Rough figures, taken from calculations and perturbed at random

approximate HSE predicts that a boron–nitrogen defect pair (B_N–N_B) in hexagonal boron nitride has a binding energy E_b (neutral defects, positive = bound) of 6.84 eV.

approximate HSE predicts that a beryllium–nitrogen defect pair (Be_In–N_P) in zinc-blende indium(III) phosphide has a binding energy E_b (Be_In^- + N_P^0 + 3 h⁺ → (Be_In–N_P)^2+, positive = bound) of 0.25 eV.

approximate HSE predicts that an aluminum–lithium defect pair (Al_Ga–Li_i) in wurtzite gallium(III) nitride has a binding energy E_b (neutral defects, positive = bound) of 0.08 eV.

approximate HSE gives a nitrogen–tantalum defect pair (N_O–Ta_Sn) in tetragonal rutile stannic oxide a binding energy E_b (neutral defects, positive = bound) of 1.01 eV.

approximate HSE predicts that an aluminum–arsenic defect pair (Al_Si–As_Si) in α-quartz silicon dioxide has a binding energy E_b (Al_Si^- + As_Si^- → (Al_Si–As_Si)^2-, positive = bound) of -1.33 eV.

approximate HSE predicts that an yttrium–hydrogen defect pair (Y_Hf–H_i) in polar orthorhombic hafnium dioxide (Pca21) has a binding energy E_b (n-type limit, E_F = E_c, positive = bound) of 0.17 eV.

approximate HSE predicts that a carbon–titanium defect pair (C_O–Ti_Ga) in β-gallia (C2/m) has a binding energy E_b (E_F = E_v + E_g/2, positive = bound) of -0.79 eV.

approximate HSE predicts that a lanthanum–zirconium defect pair (La_Al–Zr_Al) in alpha-aluminium oxide (R-3c) has a binding energy E_b (La_Al^2+ + Zr_Al^+ → (La_Al–Zr_Al)^3+, positive = bound) of -0.08 eV.

approximate HSE gives a vacancy–hydrogen defect pair (V_La–H_i) in rhombohedral perovskite lanthanum aluminum oxide (remark: the host may rearrange around v_La–H_i(0)) a binding energy E_b (neutral defects, positive = bound) of 6.66 eV.

approximate HSE gives a titanium–vacancy defect pair (Ti_Si–V_Si) in 4H-carborundum (remark: Ti_Si–v_Si can rearrange into a lower defect; v_Si can rearrange into a lower defect) a binding energy E_b (Ti_Si^0 + V_Si^3- → (Ti_Si–V_Si)^3-, positive = bound) of 0.28 eV.

approximate HSE gives a hydrogen–oxygen defect pair (H_i–O_i) in m-zirconium oxide a binding energy E_b (H_i^- + O_i^2- → (H_i–O_i)^3-, positive = bound) of -0.11 eV.

approximate HSE predicts that a carbon–tellurium defect pair (C_As–Te_As) in cubic gallium(III) arsenide has a binding energy E_b (neutral defects, positive = bound) of 1.58 eV.

approximate HSE predicts that a gallium–yttrium defect pair (Ga_Hf–Y_Zr) in ordered Hf0.5Zr0.5O2 (Pc) (alloy with ordered site occupancy) (remark: the host may rearrange around Ga_Hf–Y_Zr(+2); the host may rearrange around Ga_Hf(+1); the host may rearrange around Y_Zr(+1)) has a binding energy E_b (Ga_Hf^+ + Y_Zr^+ → (Ga_Hf–Y_Zr)^2+, positive = bound) of 1.61 eV.

approximate HSE gives a carbon–hydrogen defect pair (C_N–H_i) in wurtzite aluminium nitride a binding energy E_b (E_F = E_v + E_g/2, positive = bound) of 1.97 eV.

approximate HSE gives a phosphorus–carbon defect pair (P_C–C_i) in C (carbon) (Fd-3m) a binding energy E_b (P_C^+ + C_i^+ → (P_C–C_i)^2+, positive = bound) of 0.01 eV.

approximate HSE predicts that Te on As's site next to a vacancy of As in zinc-blende AlAs (F-43m) (remark: Te_As–v_As can rearrange into a lower defect) has a binding energy E_b (Te_As^+ + V_As^+ → (Te_As–V_As)^2+, positive = bound) of 0.06 eV.

approximate HSE gives a magnesium–zinc defect pair (Mg_Cu–Zn_Cu) in cuprite dicopper oxide (remark: the host may rearrange around Mg_Cu–Zn_Cu(0)) a binding energy E_b (E_F = E_v + E_g/2, positive = bound) of 0.38 eV.

approximate HSE predicts that a nitrogen–vacancy defect pair (N_O–V_In) in InGaZnO4 (indium gallium zinc oxide) (P2/m) (alloy with ordered site occupancy) (remark: N_O–v_In(+2) may not be converged; the host may rearrange around N_O(+2); the host may rearrange around v_In(0)) has a binding energy E_b (N_O^2+ + V_In^0 → (N_O–V_In)^2+, positive = bound) of 6.23 eV.